Estimates, from a fitted model

# ML-estimated volume per atom [Å^3]; ML-estimated highest phonon frequency [cm⁻¹]; ML-estimated Debye temperature Θ_D [K]
LiCl0.98H0.02 = 16.9, 251, 411
Tb$_8$Ni$_4$Br$_7$ = 25, 219, 193
Ba$_7$Rh$_3$ = 40, 150, 114
Rb$_2$FeH$_2$Ge$_5$N$_6$S$_2$ = 16.6, 1547, 327
Li$_5$ZrCo$_2$As$_5$ = 16.0, 394, 311
KHoSe2 (R-3m) = 28, 186, 237
Nd$_3$Mg$_4$Pt$_7$ (No. 12) = 19.3, 258, 217
TeH6Ga2SCl4 (P21/c) = 20, 2163, 156
SnYTe = 28, 183, 244
Ag$_3$Sb$_{0.04}$V$_{0.96}$S$_4$ = 23, 455, 178
B2H4PtCl2 = 14.3, 2879, 178
YTaB4 = 10.4, 838, 751
Sm5Ba2As5F = 28, 228, 244
Al$_{0.25}$Ga$_{0.75}$ = 18.6, 286, 295
SrY$_2$PdO$_6$ (No. 14) = 13.0, 665, 438
CsTa3Ti2O12 = 14.1, 987, 407
BaMn2P2O7F2 = 13.1, 1112, 421
TlCrF$_4$ = 15.1, 569, 268
Tb$_3$CrTe$_6$ = 28, 196, 199
Cs$_3$Yb$_2$Mo$_3$P$_3$O$_9$ = 19.2, 874, 257
K$_2$PbBr$_6$ (No. 164) = 34, 197, 121
Ca2CoCu2Se2O2 = 15.6, 513, 258
CaH$_5$C$_7$IO$_5$ = 12.4, 3294, 264
SeYb$_8$Ge$_{13}$ = 21, 243, 259
Y7Te3 (P63mc) = 29, 178, 236
GaInPd$_2$ = 15.9, 201, 246
BrP2La = 25, 397, 255
Ag$_2$GaKO$_8$V$_2$ = 13.8, 922, 330
HgW$_6$Cl$_{14}$ = 25, 441, 141
Sr$_{10}$Tm$_3$Sb$_{12}$ = 32, 173, 209
AlH5CPO4F = 9.3, 3118, 448
NdTiAsO$_2$ = 15.7, 584, 344